Estimates, from a fitted model

Columns: ML-estimated thermal conductivity [W/m·K]; ML-estimated formation enthalpy [eV/atom]; ML-estimated linear thermal expansion coefficient [×10⁻⁶ K⁻¹]
La1.43Ti0.57O2.28N0.66 = 2.35 -3.19 11
Ta3.92Se0.08 = 32.2 -0.06 6.9
Co2MoP12 = 10.8 -0.38 8
Cu3NbS2.84Se1.16 = 2.92 -0.68 11
KLaTi1.84Mn0.16S6 = 0.77 -1.73 19
EuBr3O9 = 1.75 -0.63 26
Sc5Al2Sb6 = 11.7 -0.85 12
Si0.1Ge2.9AsP2 = 7.5 -0.11 12
Ho2Tm2Lu2Si6O21 (space group C2/m) = 4.32 -3.55 3.7
HfFeSb = 10.0 -0.50 10
RbLu(WO4)2 = 2.71 -2.68 10
SrGa2SnSe6 = 0.65 -0.98 11
trigonal Cd(HS)2 (space group P-3m1, No. 164) = 2.96 -0.40 14
La5Nd3O12 = 2.15 -3.74 13
V2Se2N = 4.41 -0.89 13
CoSBi = 3.30 -0.31 12